# Approximate values from a learned model (not calculations)

[ML-r2SCAN] orthorhombic Ag3PdGaO4 (space group C222): volume = 13.8 Å³/atom
[ML-r²SCANh] tetragonal Sr4Ta2O9 (space group I4_1/a): volume = 14.7 Å³/atom
[ML-r2SCAN] tetragonal Sc2Pd5Ga5 (space group P4_2/mbc): volume = 16.2 Å³/atom
[ML-HSEsol] tetragonal ordered Mg0.6875Cd0.25Hg0.0625Te (space group I-42m): volume = 33.3 Å³/atom
[ML-r²SCAN+rVV10] triclinic HgSiF5 (space group P-1): volume = 13.4 Å³/atom
[ML-r²SCAN+rVV10] orthorhombic Sr2ZnGa (space group Amm2): volume = 30.7 Å³/atom
[ML-r²SCAN+rVV10] tetragonal CsGe6Ti24Te24 (space group P4/m): volume = 26.2 Å³/atom
[ML-r2SCAN] SiHf11O11 (space group P4/nmm): volume = 12.9 Å³/atom
[ML-r2SCAN] Pd2PtGe6 (space group C2/m): volume = 17.9 Å³/atom
[ML-HSEsol] triclinic VGa14FeO24 (space group P1): volume = 10.23 Å³/atom
[ML-HSEsol] monoclinic AlTaO4 (space group P2/c): volume = 9.84 Å³/atom
[ML-r2SCAN] triclinic FrPt(SO4)2 (space group P-1): volume = 16.5 Å³/atom
[ML-r2SCAN] orthorhombic Y2MgN2 (space group Immm): volume = 16.1 Å³/atom
[ML-r2SCAN] cubic Y4Ir7Sn6 (space group Im-3m): volume = 19.4 Å³/atom
[ML-r2SCAN] rhombohedral TlYS2 (space group R-3m): volume = 26.3 Å³/atom
[ML-r2SCAN] orthorhombic Sc5Bi3 (space group Pnma): volume = 25.0 Å³/atom